These calculated values have been blurred a little, so none is exact

1. monoclinic HfO2, complex of a C_O substitution and a vacant oxygen site: approximate HSE06 E_B (neutral) 3.85 eV